rhombohedral Na2ScSbSe4 [R-3m, no. 166], V(Sc) by ML-DD-RSH-CAM (remark: further charges may be stable) → transition level above valence band (0/-1) 0.10 eV
tetragonal SrGaAlS4 [P4/nbm, no. 125], N(S) by ML-r²SCAN with HSE06 band edges (remark: further charges may be stable) → transition level above valence band (0/-1) 1.46 eV
cubic Na2Te [Fm-3m, no. 225], N(Te) by ML-r²SCAN+rVV10 with HSE06 band edges (remark: further charges may be stable) → transition level above valence band (0/-1) 2.23 eV
monoclinic GeS2 [P21/c, no. 14], As(Ge) by ML-HSE06 (remark: further charges may be stable) → transition level above valence band (0/-1) 2.21 eV
ErMoO4F [P21/c], Fe on Er's site by ML-r²SCAN with HSE06 band edges (remark: further charges may be stable; 4f levels left out) → transition level above valence band (0/-1) 3.36 eV
monoclinic BeGeAsP [Cc, no. 9], Si(P) by ML-HSE06 (remark: further charges may be stable) → transition level above valence band (0/-1) 0.16 eV
tetragonal GeSiS4 [I-4, no. 82], Ni(Ge) by ML-HSE06 (remark: further charges may be stable) → transition level above valence band (0/-1) 0.96 eV
AlPO4 [I-4], interstitial Al by ML-r²SCAN with HSE06 band edges (remark: further charges may be stable) → transition level above valence band (0/-1) 6.54 eV
orthorhombic Ag2SnTe2Se [Cmc21, no. 36], As(Se) by ML-HSE06 (remark: further charges may be stable) → transition level above valence band (0/-1) 0.22 eV
tetragonal Sr3Al2O6 [I4/mmm, no. 139], Li(Sr) by ML-DD-RSH-CAM (remark: further charges may be stable) → transition level above valence band (0/-1) 1.51 eV
orthorhombic ZrP2S6 [Fdd2, no. 43], Cl(S) by ML-HSE06 (remark: further charges may be stable) → transition level above valence band (0/-1) 1.81 eV
rhombohedral ZnPdF6 [R-3, no. 148], F(i) by ML-r²SCAN with HSE06 band edges (remark: further charges may be stable) → transition level above valence band (0/-1) 2.66 eV
monoclinic Rb2ZrSe3 [C2/c, no. 15], V(Zr) by ML-r²SCAN with HSE06 band edges (remark: further charges may be stable) → transition level above valence band (0/-1) 1.27 eV
half-Heusler TaRuSb, N(Sb) by ML-r²SCAN with HSE06 band edges (remark: further charges may be stable) → transition level above valence band (0/-1) 0.69 eV
monoclinic CsSb2F7 [C2/c, no. 15], Ge(Sb) by ML-HSE06 (remark: further charges may be stable) → transition level above valence band (0/-1) 2.21 eV
triclinic Na2HfSi2O7 [P-1, no. 2], N(O) by ML-r²SCAN with HSE06 band edges (remark: further charges may be stable) → transition level above valence band (0/-1) 2.37 eV
triclinic LiLa6AgGe2S14 [P-1, no. 2], N(S) by ML-r²SCAN with HSE06 band edges (remark: further charges may be stable) → transition level above valence band (0/-1) 0.48 eV
hexagonal NaBaAs [P-6m2, no. 187], Ni(As) by ML-HSE06 (remark: further charges may be stable) → transition level above valence band (0/-1) 0.81 eV
monoclinic La2ZnPtO6 [P21/c, no. 14], Li(Zn) by ML-HSE06 (remark: further charges may be stable) → transition level above valence band (0/-1) 0.28 eV
orthorhombic NiGaF5 [C2221, no. 20], F(i) by ML-r²SCAN with HSE06 band edges (remark: further charges may be stable) → transition level above valence band (0/-1) 2.55 eV
RuP4 [P-1], O on P's site by ML-HSE06 (remark: further charges may be stable) → transition level above valence band (0/-1) 1.47 eV
CsHoCdTe3 [Cmcm], Cd on Ho's site by ML-r²SCAN+rVV10 with HSE06 band edges (remark: further charges may be stable; 4f levels left out) → transition level above valence band (0/-1) 0.35 eV
orthorhombic HgCr2Se3S [Imm2, no. 44], V(S) by ML-r²SCAN with HSE06 band edges (remark: further charges may be stable) → transition level above valence band (0/-1) 0.98 eV
tetragonal ZnCN2 [P42/mmc, no. 131], V(Zn) by ML-DD-RSH-CAM (remark: further charges may be stable) → transition level above valence band (0/-1) 1.60 eV